| formula | theory | remark | material density [g/cm³] |
|---|---|---|---|
| amorphous SiBO$_x$N$_y$ (Si:B = 53:47, O:N = 88:12) | ML-r²SCAN+rVV10 | a learned potential made the glass | 2.09 |
| amorphous Al$_{0.5}$Si$_{0.5}$O$_{1.75}$ | ML-r²SCAN+rVV10 | a learned potential made the glass | 2.59 |
| amorphous As12La5Te83 | ML-r²SCAN+rVV10 | a learned potential made the glass | 5.65 |
| amorphous Ba$_{0.67}$Ti$_{0.33}$O$_{1.33}$ | ML-r²SCAN+rVV10 | a learned potential made the glass | 4.99 |
| amorphous Ge44Zn37Sn19 oxide | ML-r²SCAN+rVV10 | a learned potential made the glass | 5.23 |
| amorphous Ag16P12Te72 | ML-r²SCAN+rVV10 | a learned potential made the glass | 6.08 |
| amorphous Al$_{0.58}$Ge$_{0.26}$Ba$_{0.16}$O$_{1.55}$ | ML-r²SCAN+rVV10 | a learned potential made the glass | 3.86 |
| amorphous Si$_{0.85}$Zn$_{0.15}$O$_{1.85}$ | ML-r²SCAN+rVV10 | a learned potential made the glass | 2.50 |
| amorphous Ga67Sn23W5Ge5 oxide | ML-r²SCAN+rVV10 | a learned potential made the glass | 5.71 |
| amorphous S22Sb18Se42Te18 | ML-r²SCAN+rVV10 | a learned potential made the glass | 4.65 |
| amorphous AlZrSiMgO$_x$N$_y$ (Al:Zr:Si:Mg = 63:21:8:8, O:N = 85:15) | ML-r²SCAN+rVV10 | a learned potential made the glass | 3.68 |
| amorphous Sn65Ta35 oxide | ML-r²SCAN+rVV10 | a learned potential made the glass | 7.06 |
| amorphous La$_{0.79}$Zr$_{0.15}$Ti$_{0.06}$O$_{1.605}$ | ML-r²SCAN+rVV10 | a learned potential made the glass | 6.03 |
| amorphous Zr66Nb34 oxide | ML-r²SCAN+rVV10 | a learned potential made the glass | 5.22 |
| amorphous Fe$_{0.77}$Co$_{0.14}$P$_{0.09}$ | ML-DFT (r2SCAN) | a learned potential made the glass | 7.56 |
| amorphous Zr$_{0.51}$Ba$_{0.42}$Y$_{0.07}$O$_{1.545}$ | ML-r²SCAN+rVV10 | a learned potential made the glass | 5.27 |